Surrogate-model predictions for known or invented materials (not calculations):

- 1L-WSSe (S side down)/In(101) interface: ML-r2SCAN+rVV10 unrelaxed work of separation W_sep 0.42 J m⁻²
- BeCdGe2P4 (I-42m), (103) surface: ML-DFT-r2SCAN surface energy per unit area 0.87 J m⁻²